Surrogate-model predictions

We ran estimated HSE06 on Ge on Zr's site next to K on Zr's site in monoclinic ZrO2 [P21/c] and found that its charge-neutral pair binding energy is 1.42 eV.
We ran surrogate HSE06 on Sn on the Hf site next to a Hf_i interstitial in monoclinic HfO2 and found that its binding energy for all-neutral constituents is 2.48 eV.